Approximate values: calculated results with some random noise added.

In the approximate HSE06 description of the interface of Al0.25Ga0.75N on GaN(0001), the conduction band discontinuity ΔE_c (positive if higher in Al0.25Ga0.75N) is 0.22 eV.
For P63/mmc InSe(0001) on F-43m CdS(111)A, the conduction band discontinuity ΔE_c (positive if higher in the film) expected from approximate r2SCAN+rVV10 with HSE06 band edges is about -1.23 eV.
Our approximate r2SCAN+rVV10 with HSE06 band edges estimate of the valence band discontinuity ΔE_v (positive if higher in the film) for PbSe(100) grown on GaS(0001) is about 2.2 eV.
If approximate r2SCAN+rVV10 with HSE06 band edges is used for PtSe2(0001) on an InPO4(010) substrate (remark: this method failed a lab check: a barrier's change between two metals on one substrate), the resulting electron barrier height is 0.6 eV.
Our approximate r2SCAN with HSE06 band edges estimate of the electron barrier height for Y on GaSb(001) (remark: this method failed a lab check: a barrier's change between two contacts on one III–V crystal; this method failed a lab check: a barrier's change between two nitrides or other such compounds on Si or Ge) is about -0.21 eV.
Our approximate HSE06 + SOC estimate of the conduction band discontinuity ΔE_c (positive if higher in the second layer) for the Zn0.25Mg0.75S0.9375Te0.0625/MgS heterojunction on GaAs(001) is about 0.2 eV.
Result for antimony diffusing interstitially in bulk 2H-tungsten diselenide (q=0, unpaired electrons: 1) (remark: r2SCAN's barrier changed by -0.13 eV from the smaller supercell to the larger, so it may not be converged in the cell's size), approximate r2SCAN level, 2D migration barrier in the (0 0 1) plane: 0.07 eV.
Density functional theory with approximate r2SCAN puts the (2−/−) defect level above the top of the valence band for a nearest-neighbor B_C–B_C pair in cubic diamond (carbon) at 1.95 eV.
We report the approximate r2SCAN segregation energy at the most favorable site for Mn solute in Ni at 750 K as about -0.3 eV.
Modelling Si on Hf's site next to Ta on Hf's site in HfZrO4 (Pc, an ordered alloy) with approximate PBE0, one finds that the (+/2+) defect level above the top of the valence band is about 0.9 eV.
Approximate HSE06 + SOC valence band discontinuity ΔE_v (positive if higher in the first layer) for the GaSb/InAlAs (In content 81.25%) heterojunction on AlP0.25Sb0.75(001): about 0.76 eV.
